Q: What does ML-DFT-HSE06 give for PmBi3B10O21 (#8)?
A: The high-frequency dielectric constant is 3.2.

Task: estimate the ML-DFT-HSE06 result for AgInSeS (I212121).
Answer: high-frequency dielectric constant 6.4